# Estimates from a network trained on simulations for possibly hypothetical materials (not first-principles results)

We ran ML-DFT (r2SCAN) on SnPm2Se5 [Pbam] (temperature: 300 K) and found that its lattice thermal diffusivity is 1.17 mm²/s.

When Zr2Pb3GeO9 [Cm] is calculated with ML-r2SCAN + spin-orbit coupling, the conduction-band spin-splitting constant α is 0.2533 eV Å.